Machine-learning estimates, not calculations

Calculations on the N-on-O substitution directly beside Se at a site normally held by O in rutile GeO2 in P42/mnm with ML-predicted HSE06 yield a pair binding energy (N_O(0) + Se_O(+3) → N_O–Se_O(+3)) of 1.94 eV.
With ML-estimated HSE06, we obtain for the 1NN complex of I substituting for As with one B atom in place of a host Ga atom in zinc-blende GaAs in F-43m a binding energy of the +2 complex of 0.02 eV.
With surrogate HSE06, we obtain for the S_N-Cu_i complex in h-BN a pair binding energy at total charge 0 of 2.32 eV.
With surrogate HSE06, we obtain for a nearest-neighbor pair of P replacing a Mo atom and Li in place of one Mo atom in molybdenite (MoS2) in P63/mmc a binding energy (positive if they attract) (Li_Mo(0) + P_Mo(0) → Li_Mo–P_Mo(0)) of 0.99 eV.
With surrogate HSE06, we obtain for Fe on Zr's site next to La on Zr's site in monoclinic ZrO2 a binding energy of the complex formed via Fe_Zr(+1) + La_Zr(+1) → Fe_Zr–La_Zr(+2) of 0.56 eV.
With estimated HSE06, we obtain for the Mo_Zn-Sn_Zn pair in wurtzite ZnO an association energy for Mo_Zn(+2) + Sn_Zn(+2) → Mo_Zn–Sn_Zn(+4) of -1.61 eV.
Calculations on Cl substituting for O immediately neighbouring Cd at a site normally held by La in rhombohedral perovskite LaAlO3 with ML-estimated HSE06 yield a binding energy at E_F = the valence band's top of 0.7 eV.
Calculations on Be substituting for In next to an interstitial K atom in bixbyite In2O3 with ML-estimated HSE06 yield a E_B (neutral) of 2.43 eV.